Machine-learning estimates, not calculations

{"formula": "Ba2PbO4(112) on a Nb2O5(001) substrate", "xc": "ML-predicted r²SCAN+rVV10", "work of separation [J/m²]": 1.59}
{"formula": "Fd-3m LuIr2(110) on Fm-3m Al(111)", "xc": "ML-predicted r²SCAN+rVV10", "work of separation [J/m²]": 4.15}
{"formula": "Pd(111) on a Pd-terminated PdCoO2(0001) substrate", "xc": "ML-predicted r²SCAN+rVV10", "remark": "this method has passed no lab check, and failed one on pairs that react", "work of separation [J/m²]": 4.03}
{"formula": "P4/mmm FePd(101) on Pm-3n W(111)", "xc": "ML-predicted r²SCAN+rVV10", "work of separation [J/m²]": 4.49}
{"formula": "V(110) on a ZnF2(100) substrate", "xc": "ML-predicted r²SCAN+rVV10", "remark": "this method has passed no lab check, and failed one on pairs that react", "work of separation [J/m²]": 2.57}
{"formula": "Cu(001) on a Nb2C(01−12) substrate", "xc": "ML-predicted r²SCAN+rVV10", "remark": "this method has passed no lab check, and failed one on pairs that react", "work of separation [J/m²]": 3.17}
{"formula": "CuInTe2(001) on a NbRuSb(100) substrate", "xc": "ML-predicted r²SCAN+rVV10", "work of separation [J/m²]": 1.78}
{"formula": "Yb(100) on a Sr2NI(11-20) substrate", "xc": "ML-predicted r²SCAN+rVV10", "remark": "this method failed a lab check: work of separation", "work of separation [J/m²]": 0.82}
{"formula": "Pm-3m NbIr3(110) on P4/mmm FePt(001)", "xc": "ML-predicted r²SCAN+rVV10", "work of separation [J/m²]": 5.43}
{"formula": "NbPd3(101) on a ScPdSb(110) substrate", "xc": "ML-predicted r²SCAN+rVV10", "remark": "this method failed a lab check: work of separation", "work of separation [J/m²]": 2.85}
{"formula": "β-W(111) on an InN(0001)B substrate", "xc": "ML-predicted r²SCAN+rVV10", "remark": "this method failed a lab check: work of separation", "work of separation [J/m²]": 4.81}
{"formula": "RhSi(111) on a Cr2AlC(0001) substrate", "xc": "ML-predicted r²SCAN+rVV10", "work of separation [J/m²]": 4.49}
{"formula": "Nb3Se4(10-10) on a ThO2(110) substrate", "xc": "ML-predicted r²SCAN+rVV10", "remark": "this method failed a lab check: work of separation", "work of separation [J/m²]": 1.12}
{"formula": "Ta2C(0001) on a ZrN(100) substrate", "xc": "ML-predicted r²SCAN+rVV10", "work of separation [J/m²]": 2.68}
{"formula": "Pm-3m VTc(100) on Pbcm CaNb2O4(010)", "xc": "ML-predicted r²SCAN+rVV10", "remark": "this method failed a lab check: work of separation", "work of separation [J/m²]": 1.19}
{"formula": "ScAl3(110) on a Ru(0001) substrate", "xc": "ML-predicted r²SCAN+rVV10", "work of separation [J/m²]": 3.85}
{"formula": "ZnTe(100) on a LaCuOSe(102) substrate", "xc": "ML-predicted r²SCAN+rVV10", "work of separation [J/m²]": 0.63}
{"formula": "Ni3Se2(10-11) on a NiSb(10-11) substrate", "xc": "ML-predicted r²SCAN+rVV10", "work of separation [J/m²]": 1.6}
{"formula": "V3S(110) on a Cu3Au(110) substrate", "xc": "ML-predicted r²SCAN+rVV10", "work of separation [J/m²]": 2.74}
{"formula": "CoAl(111) on a PtTe2(0001) substrate", "xc": "ML-predicted r²SCAN+rVV10", "work of separation [J/m²]": 2.69}
{"formula": "InGaSb2(100) [zincblende (110)] on an AgCd2GaS4(100) substrate", "xc": "ML-predicted r²SCAN+rVV10", "work of separation [J/m²]": 0.55}
{"formula": "P4/nmm ZrS(001) on Immm Li2PdO2(001)", "xc": "ML-predicted r²SCAN+rVV10", "remark": "this method failed a lab check: work of separation", "work of separation [J/m²]": 1.16}
{"formula": "Pd(100) on a Pd7Se4(010) substrate", "xc": "ML-predicted r²SCAN+rVV10", "work of separation [J/m²]": 2.57}
{"formula": "IrSi(101) on a CoAl(110) substrate", "xc": "ML-predicted r²SCAN+rVV10", "work of separation [J/m²]": 3.84}